Mo5Zr4N10 (#12), (010) facet
functional: ML-BEEF-vdW, on RPBE's structures
BEEF-vdW oxygen adsorption energy E_ads: -0.95 eV

Ge2Rh4Cu3 (#64), (101) facet
functional: an ML model of the study of adsorption in HSE06+D4 (starting from r2SCAN's structures)
HSE06+D4 adsorption energy of hydrogen: -0.85 eV

MnIrO4 (#14), (012) facet
functional: ML-RPBE
energy of hydrogen adsorption with the revised Perdew–Burke–Ernzerhof (RPBE) functional: -1.47 eV

WPdSb (#12), (110) facet
functional: ML-r2SCAN meta-GGA
nitrogen adsorption energy calculated with the r²SCAN functional: -0.21 eV

Ba6Sc3Al (#42), (111) facet
functional: ML-RPBE
ΔE_CO* (RPBE): -1.90 eV

Rh3S5 (#65), (221) facet
functional: ML-r2SCAN meta-GGA
oxygen adsorption energy calculated with the r²SCAN functional: 1.21 eV

VSi (Pm-3m), (110) surface
functional: an ML model of the study of adsorption in HSE06 (starting from r2SCAN's structures)
H adsorption energy (HSE06): -0.24 eV

V2GaAs (P63/mmc), (20-21) surface
functional: an ML model of the study of adsorption in HSE06+D4 (starting from r2SCAN's structures)
HSE06+D4 adsorption energy of hydrogen: -0.70 eV

Ca4SnO5 (#12), (101) facet
functional: ML-r2SCAN meta-GGA
*NH3 adsorption energy ΔE from r2SCAN: -0.70 eV

Zr4Fe4Ge7 (#139), (100) facet
functional: ML-r2SCAN meta-GGA
*CH3 adsorption energy ΔE from r2SCAN: -0.38 eV

CaSiO3 (#2), (001) facet
functional: an ML model of the study of adsorption in HSE06+D4 (starting from r2SCAN's structures)
OH adsorption energy (HSE06+D4): 2.17 eV

SrZnGe (#187), (0001) facet
functional: ML-RPBE
energy of carbon adsorption with the revised Perdew–Burke–Ernzerhof (RPBE) functional: 3.35 eV

HoRh3In2 (C2/m), (201) surface
functional: ML-r2SCAN meta-GGA
*H2O adsorption energy ΔE from r2SCAN: -0.85 eV

Co3AlGe5 (#15), (11-2) facet
functional: an ML model of the study of adsorption in HSE06+D4 (starting from r2SCAN's structures)
HSE06+D4 adsorption energy of hydrogen: -0.46 eV

Ba2Cu6As3 (#189), (21-30) facet
functional: ML-BEEF-vdW, on RPBE's structures
BEEF-vdW oxygen adsorption energy E_ads: -0.58 eV

HfTiP (#65), (100) facet
functional: ML-RPBE
energy of hydrogen adsorption with the revised Perdew–Burke–Ernzerhof (RPBE) functional: -1.07 eV

La2Pd2Ga (#71), (001) facet
functional: ML-RPBE
energy of nitrogen adsorption with the revised Perdew–Burke–Ernzerhof (RPBE) functional: -0.94 eV

Sc35Al12N25 (C2/m), (11-2) surface
functional: an ML model of the study of adsorption in HSE06+D4 (starting from r2SCAN's structures)
HSE06+D4 adsorption energy of hydrogen: -1.19 eV

Cu2ErS3 (#9), (31-1) facet
functional: ML-RPBE
ΔE_OH* (RPBE): 0.12 eV

Cr3Ir (#62), (100) facet
functional: ML-RPBE
energy of hydrogen adsorption with the revised Perdew–Burke–Ernzerhof (RPBE) functional: -0.67 eV

ScFe4Al8 (#139), (110) facet
functional: ML-RPBE
energy of hydrogen adsorption with the revised Perdew–Burke–Ernzerhof (RPBE) functional: -0.41 eV

H6BaSi (#123), (112) facet
functional: ML-RPBE
energy of nitrogen adsorption with the revised Perdew–Burke–Ernzerhof (RPBE) functional: 1.28 eV

Fe3Co4Ge (#123), (100) facet
functional: ML-RPBE
ΔE_OH* (RPBE): -0.43 eV

Ir4Ge3Si (#6), (10-1) facet
functional: ML-RPBE
energy of nitrogen adsorption with the revised Perdew–Burke–Ernzerhof (RPBE) functional: 0.90 eV